## LiLaIn$_3$Al$_4$ (P4/mmm, No. 123)
ML-GGA-PBEsol results
bulk modulus K: 59 GPa

## KSn$_6$Ru$_2$S$_{11}$ (I4/mmm, No. 139)
ML-r²SCAN results
bulk modulus K: 60 GPa

## Na$_2$Th(OH)$_6$ (P$\bar{3}$, No. 147)
ML-r2SCAN+rVV10 results
predicted E$_{gap}$: 5.06 eV

## junction between β-Al$_{0.5}$In$_{0.25}$Ga$_{1.25}$O$_3$ and β-Ga$_{0.5}$Al$_{1.5}$O$_3$, (001) orientation, at the in-plane lattice constant of β-Al$_{0.5}$In$_{0.5}$GaO$_3$
an ML model of a dielectric-dependent hybrid + spin-orbit coupling results
remark: this method failed a lab check
VBO (β-Al$_{0.5}$In$_{0.25}$Ga$_{1.25}$O$_3$ relative to β-Al$_{1.5}$Ga$_{0.5}$O$_3$): 0.35 eV

## MnAlF$_5$ (Immm, No. 71), (0 1 0) surface plane, from the bulk band edges
ML-HSE results
IP: 8.01 eV

## Fm-3m TbTe(100) on P-6m2 MoP(10-11)
ML-r2SCAN+rVV10 results
remark: this method failed a lab check
interface separation energy: 2.08 J m-2

## GaN/a-Hf$_{0.7}$Sn$_{0.3}$O$_{1.71}$N$_{0.19}$ interface
ML-r2SCAN with hybrid band edges results
remark: a learned potential made the glass; this method failed a lab check
electron barrier height: 0.53 eV

## ordered Ta$_{0.5}$Nb$_{1.5}$O$_5$ (C2, No. 5)
ML-r²SCAN results
clamped-ion permittivity ε$_∞$ computed with the r2SCAN functional: 5.37

## Ca$_2$AlRuO$_6$ (R$\bar{3}$m, No. 166)
ML-r²SCAN results
remark: without LO-TO splitting
maximum zone-center phonon frequency (no LO-TO splitting): 825 cm⁻¹

## LiLa$_2$ReF$_6$ (Cm, No. 8)
ML-HSE results
clamped-ion dielectric permittivity ε(∞): 3.53

## AlP (F$\bar{4}$3m, No. 216), (1 1 0) surface plane
ML-r2SCAN+rVV10 results
IP: 5.97 eV

## tetragonal CuGaS$_2$(101)/cubic CdSe(110), lattice match 2
ML-r2SCAN+rVV10 results
remark: this method failed a lab check
interface separation energy: 0.54 J m-2

## ErH2 on Si(001)
ML-r2SCAN with HSE06 band edges results
remark: this method failed a lab check; 4f levels left out
Schottky barrier to the conduction band: 0.07 eV

## Pt$_2$NaAu$_2$ (P4$_2$/mnm, No. 136)
ML-r²SCAN results
intrinsic resistivity at 300 K: 11.2 μΩ·cm

## ordered MgZr$_{0.75}$Ti$_{0.25}$O$_3$ (I4mm, No. 107)
ML-HSE results
clamped-ion dielectric permittivity ε(∞): 3.71

## Mn$_2$LaAgTi$_4$O$_{12}$ (I4/mmm, No. 139)
ML-HSE results
remark: without LO-TO splitting
maximum zone-center phonon frequency (no LO-TO splitting): 804 cm⁻¹

## Mo4SiC2 (Cmcm), neutral Mo vacancy, Mo-rich
ML-r²SCAN results
defect formation energy: 1.15 eV

## trigonal HfS$_2$(0001)/SiO$_2$(001) (P4$_3$2$_1$2) junction
ML-r2SCAN+rVV10 with HSE06 band edges results
VBO (HfS$_2$ relative to SiO$_2$): 2.83 eV

## CsAsO$_3$ (C2/m, No. 12)
ML-r2SCAN+rVV10, quasi-harmonic to first order results
mean linear thermal expansion coefficient at 300 K from r2SCAN: 22.2 ×10⁻⁶ K⁻¹

## junction between Ga$_{0.3125}$In$_{0.6875}$As and AlSb$_{0.75}$As$_{0.25}$, (001) orientation, at the in-plane lattice constant of In$_{0.375}$Al$_{0.625}$As
ML-HSE06 + spin-orbit coupling results
remark: this method failed a lab check
VBO (In$_{0.6875}$Ga$_{0.3125}$As relative to AlAs$_{0.25}$Sb$_{0.75}$): -0.23 eV

## Sm4Ge3S12 (R3c)
ML-r²SCAN results
hole mass: 1.97 mₑ

## CrNiB3 (Cmcm)
ML-r²SCAN results
bulk modulus K: 253 GPa

## Na$_2$InS$_4$ (Fd$\bar{3}$m, No. 227)
ML-r2SCAN, quasi-harmonic to first order results
mean linear thermal expansion coefficient at 300 K from r2SCAN: 21.3 ×10⁻⁶ K⁻¹

## melt-quenched amorphous Sr$_{22.6}$Si$_{17.4}$Ti$_{3.5}$O$_{41.3}$N$_{15.3}$
ML-r²SCAN results
remark: a learned potential made the glass
formation energy: -2.65 eV per atom

## Ge$_3$SbO$_8$ (Pm, No. 6)
ML-r²SCAN results
ΔE$_f$: -1.64 eV per atom

## Sb(0001) on YVO4(100) (zircon structure)
ML-r2SCAN+rVV10 with HSE06 band edges results
Schottky barrier to the conduction band: 0.39 eV

## melt-quenched amorphous boron titanium calcium silicon oxide (B$_{0.56}$Ti$_{0.16}$Ca$_{0.15}$Si$_{0.13}$O$_{1.57}$)
ML-r2SCAN+rVV10 results
remark: a learned potential made the glass
density: 2.53 g/cm3

## D024 DyAl$_3$
ML-r²SCAN results
intrinsic resistivity at 300 K: 14.9 μΩ·cm

## Co(0001)–rhombohedral trifluoride-type AlF$_3$(10$\bar{1}$0) interface
ML-r2SCAN+rVV10 with HSE06 band edges results
Schottky barrier to the conduction band: 2.87 eV

## ZnGaCN$_3$ (Cc, No. 9)
ML-r2SCAN+rVV10 results
G: 54 GPa

## a-ZrO$_2$ with a crystalline Mg$_3$TiN$_4$ metal gate
ML-r²SCAN results
remark: a learned potential made the glass; this method failed a lab check
gate electrode EWF: 3.75 eV

## CdS (Fm$\bar{3}$m, No. 225), indium substituting for cadmium
ML-HSE results
remark: further charges may be stable
trap level E$_t$ − E$_v$ (+1/0): 1.19 eV